Surrogate-model predictions

Task: estimate the ML-predicted HSE06 result for the S_O-Te_O complex in polar orthorhombic HfO2 (remark: shallow levels aren't counted).
Answer: +4/+2 transition level relative to the CBM (downward) 4.38 eV

Q: What does estimated HSE06 give for tungsten at a zirconium site beside boron at a zirconium site in monoclinic ZrO2 in P21/c (remark: shallow levels aren't counted)?
A: The transition level below conduction band (-2/-3) is 0.15 eV.